# Values estimated by a neural network for possibly hypothetical materials (not calculations)

ML-r2SCAN with HSE06 band edges run on YMg2NbN4 (Pmn21), Hf on Nb's site, in the growth that favours it most (remark: further charges may be stable) finished: E_form at the VBM (q = +2) = 1.01 eV
ML-r2SCAN+rVV10 with HSE06 band edges run on orthorhombic KInSe2 (Pna21), selenium vacancy, at the allowed chemical potentials that minimize its formation energy (remark: further charges may be stable) finished: E_form at the VBM (q = +2) = -0.67 eV
ML-r2SCAN with HSE06 band edges run on rhombohedral strontium stannate (SrSnO3) (R-3), interstitial strontium, at the allowed chemical potentials that minimize its formation energy (remark: further charges may be stable) finished: E_form at the VBM (q = +2) = -3.06 eV
ML-r2SCAN+rVV10 with HSE06 band edges run on monoclinic IrSi3P3 (P21), iridium-on-phosphorus antisite defect, at the allowed chemical potentials that minimize its formation energy (remark: further charges may be stable) finished: E_form at the VBM (q = +2) = 1.96 eV